K0.5Ag0.5Ta0.5Nb0.5O3/Ba0.5Sr0.5TiO3 on PbZr0.75Sn0.25O3(001) by an ML model of a dielectric-dependent hybrid+SOC (remark: this method failed a lab check) => electron barrier from the first layer into the second 0.06 eV
junction between KₓAg₁₋ₓSbO₃ (x = 0.5) and KTaO₃ (substrate: KTa₀.₅Nb₀.₅O₃(001)) by an ML model of a dielectric-dependent hybrid+SOC (remark: this method failed a lab check) => electron barrier from the first layer into the second 2.11 eV
junction between β-(InₓGa₁₋ₓ)₂O₃ (x = 0.125) and β-Al₁.₂₅In₀.₂₅Ga₀.₅O₃ (substrate: β-In₀.₅Ga₁.₅O₃(−201)) by an ML model of a dielectric-dependent hybrid+SOC (remark: this method failed a lab check) => electron barrier from the first layer into the second 0.71 eV
K0.5Ag0.5NbO3/CaHfO3 on PbZrO3(001) by an ML model of a dielectric-dependent hybrid+SOC (remark: this method failed a lab check) => electron barrier from the first layer into the second 3.09 eV